Estimates, from a fitted model

Columns: ML-estimated highest phonon frequency [THz]; ML-estimated thermal conductivity [W/(cm K)]; ML-estimated volume per atom [Å³]; ML-estimated volume modulus [gigapascals]
CGd3O3 (#214), 19.2, 0.0232, 15.53, 125
C3Na, 70.1, 0.142, 14.27, 38.9
O9Si3SrZr, 32.7, 0.0252, 13.52, 117
Mg2As1.9P0.1O7, 31.8, 0.0478, 11.71, 108
Cd2H4O10P2Sr, 72.7, 0.0142, 10.94, 67
Sr2HoMoO6, 23.5, 0.0221, 13.83, 140
Zr0.16Ta1.84N3.03O0.12, 26.8, 0.062, 11.31, 286
FI2NPd2S (#19), 32.5, 0.0163, 23.8, 20.0